Approximate values from a learned model for known or invented materials (not calculations).

LaAl4Ga2Fe6 [P21/m] was studied in ML-PBEsol + SOC, where its ρ(300 K) equals 74 μΩ-cm.
Within ML-r²SCAN, Ga in Cu at 900 K is found to have a grain boundary segregation free energy of -0.22 eV.